At the ML-r2SCAN level, the (11-1) surface of KHoMo2O8 (C2/c) (from the bulk band edges) (remark: 4f levels left out) shows an ionization energy of 7.50 eV.
According to ML-r2SCAN+U, Nb and Cu on each other's sites in NbCuO3 (P-1) (charge: 0) has an antisite pair formation energy (nearby sites) of 3.33 eV.
At the ML-r2SCAN+rVV10 level, the (011) surface of K2RaBr6 (P-1) shows an ionization energy of 6.59 eV.
According to ML-r2SCAN+rVV10 with HSE06 band edges, the NiGe(101)/BaB₂O₄(112̄0) contact (remark: this method failed a lab check) has an electron injection barrier of 2.74 eV.
At the ML-r2SCANh level, ordered CuBSe₁.₅S₀.₅ (C2, monoclinic) shows an optical dielectric constant of 7.78.
At the ML-r2SCAN+rVV10 level, the KOBi (100) surface (Pnma, orthorhombic) shows a surface energy of 0.30 J/m2.
At the ML-r2SCAN+rVV10 level, a film of TaSi₂(101̄0) on GaSe(0001) (P6₃/mmc) (remark: this method failed a lab check) shows a work of separation of 0.73 J/m2.
According to ML-r2SCAN, the Be₃Si₄CN₆ (213̄1) surface (R3, rhombohedral) (from the bulk band edges) has an ionization energy of 6.60 eV.
At the ML-r2SCAN+rVV10 level, a film of hexagonal CdSe(0001)A on K₂PdCl₆(110) (remark: this method failed a lab check) shows a work of separation of 0.39 J/m2.
According to ML-PBEsol+SOC, ScSb (scandium monoantimonide) (P6₃/mmc, hexagonal) has an electron-phonon resistivity at 300 K of 23.9 μΩ-cm.
According to ML-r2SCAN+rVV10, BaCuN (P4₂/mmc, tetragonal) has a predicted band-gap energy of 0.00 eV.
At the ML-HSE06 level, ZnSiGe₂TeSe₂ (Pm, monoclinic) shows a predicted band-gap energy of 0.71 eV.